Estimates for ideal, clean interfaces

Ga2AsP (100) [zincblende (110)]/NdGaO3 (100) junction by ML-r2SCAN+rVV10 -> separation work 1.51 J/m²